## CaF6RbSc (space group Pm)
ML-r2SCAN results
mh*: 19.3 m_e

## ClO4Sr2V (space group Pbcm)
ML-r2SCAN results
mh*: 3.3 m_e

## AgGaSeTe (space group I212121)
ML-HSE06 with spin-orbit coupling where it matters, averaged at 300 K, over all directions results
avg. mh* at the HSE06 level: 0.50 m_e

## O7PbTi3 (space group C2)
ML-r2SCAN results
mh*: 1.92 m_e

## Cs2Cu2H4O5 (space group C2/m)
ML-r2SCAN results
mh*: 12.7 m_e

## quadruple perovskite Cu3O12SrTi4
ML-r2SCAN results
mh*: 2.95 m_e

## BeGa2Se4 (space group I-4)
ML-r2SCAN results
mh*: 0.69 m_e

## CsHO5Si2 (space group Pnma)
ML-r2SCAN results
mh*: 14.4 m_e

## Cu2MgO6SrZn2 (space group Pc)
ML-r2SCAN+rVV10, averaged at 300 K results
avg. mh*: 1.83 m_e

## F8K3Pa (space group I4/mmm)
ML-r2SCAN results
mh*: 11.0 m_e

## C26H34Cl2Br6O4 (space group P-1)
ML-r2SCAN+rVV10 results
mh*: 9.0 m_e

## Br4CsKMn (space group P21/m)
ML-r2SCAN+U+rVV10 results
mh*: 2.05 m_e

## C26H32F2O2 (space group P-1)
ML-r2SCAN+rVV10 results
mh*: 10.6 m_e

## GaO7SbY2 (space group Imma)
ML-r2SCAN results
mh*: 1.46 m_e

## AgGe3Po2SSe (space group P-1)
ML-r2SCAN+rVV10 results
mh*: 0.47 m_e

## Zn3GaInSe6 (space group R3)
ML-r2SCAN results
mh*: 0.99 m_e

## Ca3O9Sc4 (space group P-1)
ML-r2SCAN results
mh*: 3.3 m_e

## ordered TcGa0.5Al0.5Si (space group P4mm)
ML-r2SCAN results
mh*: 0.53 m_e

## C8H5ClP2O (space group P21/c)
ML-r2SCAN+rVV10 results
mh*: 6.1 m_e

## ClSSc (space group Pnma)
ML-r2SCAN+rVV10 results
mh*: 0.87 m_e

## H2PTl (space group Imm2)
ML-r2SCAN+rVV10 results
mh*: 0.43 m_e

## C13H13Br3O3S (space group Cc)
ML-r2SCAN+rVV10 results
mh*: 10.8 m_e

## ordered MgSn0.5Ge0.5N2 (space group I-42m)
ML-r2SCAN results
mh*: 1.39 m_e

## Fr3H14Rb3Ru2 (space group Fmm2)
ML-r2SCAN results
mh*: 22.9 m_e